Ba2ZnTi2O7 (P-421m), Al_Ti, in the growth limit that most favours this defect by ML-r2SCAN with HSE06 band edges (remark: further charges may be stable) -> defect formation energy at mid-gap 0.17 eV
Be2BSF11 (P42/nmc) by ML-r2SCAN+rVV10 -> m_e* 8.8 mₑ
SrPdTeO6 (P312), (11-22) surface, from the bulk band edges by ML-DFT-r2SCAN -> valence band maximum below the vacuum level 6.93 eV
amorphous Pt62Ge28Hf10 oxide by ML-r2SCAN+rVV10 (remark: a learned potential made the glass) -> dens. 7.02 g/cc
amorphous Ni0.88P0.07Ta0.05 alloy by ML-DFT-r2SCAN (remark: a learned potential made the glass) -> formation energy per atom (E_form) -0.05 eV per atom
Hf5Ga6Si10O39 (P1), migration of the O vacancy, ion charge: -2, path: the easiest by ML-r2SCAN on a learned potential's paths -> barrier height for migration 1.21 eV
InY5Se6 (C2/m) by ML-DFT-r2SCAN -> predicted band-gap energy 0.00 eV
Ru2Mo5 (R-3m) by ML-DFT-r2SCAN -> bulk modulus B_0 283 GPa
B2Ge2SbP3 (C2) by ML-r2SCAN+rVV10 -> predicted band-gap energy 0.31 eV
zirconium diselenide (P-3m1), Li_i, in the growth limit that most favours this defect by ML-r2SCAN+rVV10 with HSE06 band edges (remark: further charges may be stable) -> defect formation energy at mid-gap -0.54 eV
a-Ge0.88Ta0.12O2.06 by ML-r2SCAN with HSE06's shift (remark: a learned potential made the glass; this method failed a lab check) -> predicted band gap energy by the Tauc method 5.05 eV
amorphous silicon aluminum calcium oxynitride (Al/(Si+Al+Ca) = 0.18, Ca/(Si+Al+Ca) = 0.1, N/(N+O) = 0.5) by ML-r2SCAN+rVV10 (remark: a learned potential made the glass) -> formation energy per atom (E_form) -2.05 eV per atom
Na2Lu2B2MoO10(010) (P21/c) by ML-DFT-r2SCAN -> valence band maximum below the vacuum level 5.90 eV
Tm3HfAl3Co2Ir (C2) by ML-r2SCAN, quasi-harmonic to first order -> r²SCAN orientation-averaged coefficient of linear thermal expansion at 300 K 9.2 ppm/°C
BN(110) (zinc blende type) covered by Ga(010) by ML-r2SCAN+rVV10 (remark: this method failed a lab check) -> interfacial work of separation 0.84 J/m²
anti-rutile-structured Ti2N(110) covered by Au(111) by ML-r2SCAN+rVV10 (remark: this method failed a lab check) -> interfacial work of separation 3.36 J/m²